Estimates, from a fitted model

Columns: ML-estimated melting point [kelvin]; ML-estimated bulk modulus K [GPa]; ML-estimated Debye characteristic temperature [K]; ML-estimated formation enthalpy [eV/atom]
Pt8Hf: 2200, 265, 264, -0.52
K4H4Cu: 690, 15.4, 264, -0.19
ZnLi2F4: 950, 62, 440, -3.0
Pb0.4Cd0.6F2: 1100, 76, 266, -2.4
P2S3: 580, 13.7, 226, -0.25
Cs2RuI6: 730, 12.0, 94.8, -0.9
EuAl: 1200, 35.8, 233, -0.41
Rb2PdBr4: 740, 12.1, 131, -1.4
NaH3Se2: 430, 11.7, 182, -0.39
K3NdTl2Mg4Br16: 730, 16.0, 144, -1.7
CuClF: 720, 28.4, 241, -1.2
WNb2Sr3Cs2O12: 1700, 81, 324, -2.9
Mo0.94Pt0.06Cl4: 560, 15.5, 178, -1.0
GePt9: 1600, 262, 215, -0.10
In9Pr3SiS20: 1300, 57, 257, -1.1